Surrogate-model predictions

compound & theory & work of separation [J/m²] \\
\hline
CdF2(111) on KMgF3(100) & surrogate r2SCAN+rVV10 & 0.63 \\